Estimates for ideal, clean interfaces

Pm-3m LaSn3(100) on P4/mmm FeNi(001)
functional: ML-predicted r²SCAN+rVV10
interfacial work of separation: 2.7 J/m²

sodium(110)/barium tungstate (001) (scheelite structure) interface
functional: ML-predicted r²SCAN+rVV10
remark: this method failed a lab check: a work of adhesion's change between two substrates
interfacial work of separation: 0.5 J/m²

palladium(001)/K-terminated potassium magnesium fluoride (001) (cubic perovskite structure) interface
functional: ML-predicted r²SCAN+rVV10
remark: this method failed a lab check: a work of adhesion's change between two substrates
interfacial work of separation: 0.4 J/m²

Fd-3m LiGa(110) on R-3m KBiS2(10-14)
functional: ML-predicted r²SCAN+rVV10
remark: this method failed a lab check: work of separation
interfacial work of separation: 0.9 J/m²

rhodium silicide (100)/PtIn$_2$(110)
functional: ML-predicted r²SCAN+rVV10
interfacial work of separation: 2.1 J/m²

PdCoO$_2$(01$\bar{1}$2)/orthorhombic bismuth vanadate (001)
functional: ML-predicted r²SCAN+rVV10
remark: this method failed a lab check: work of separation
interfacial work of separation: 1 J/m²

zirconium nitride (100)/Na$_2$HgO$_2$(110)
functional: ML-predicted r²SCAN+rVV10
remark: this method failed a lab check: work of separation
interfacial work of separation: 3 J/m²

HgIn(01$\bar{1}$2)/bismuth iridate (111)
functional: ML-predicted r²SCAN+rVV10
interfacial work of separation: 1.4 J/m²

C2221 Y3TaO7(110) on P-3m1 CaMg2As2(0001)
functional: ML-predicted r²SCAN+rVV10
interfacial work of separation: 1.1 J/m²

nickel(111)/calcium tungstate (001) (scheelite structure) interface
functional: ML-predicted r²SCAN+rVV10
remark: this method failed a lab check: a work of adhesion's change between two substrates
interfacial work of separation: 0.9 J/m²

Sc$_3$InN(110)/thorium monotelluride (110)
functional: ML-predicted r²SCAN+rVV10
interfacial work of separation: 1.4 J/m²

actinium(100)/strontium disulfide (112)
functional: ML-predicted r²SCAN+rVV10
remark: this method failed a lab check: work of separation
interfacial work of separation: 2.8 J/m²